Neural-network predictions for real and hypothetical materials.

1. LaThC in P3m1, trigonal: ML-r²SCAN elastic constant (C44) 5.7 GPa
2. La16Zn4Te3O9 in I4/m, tetragonal: ML-r²SCAN elastic constant (C44) 30.3 GPa
3. MgScAlCrO6 in Pc: ML-r2SCAN+U and HSE06 elastic constant (C44) 109.8 GPa
4. BiInGa2S6 in C2/c: ML-r²SCAN elastic constant (C44) 25.3 GPa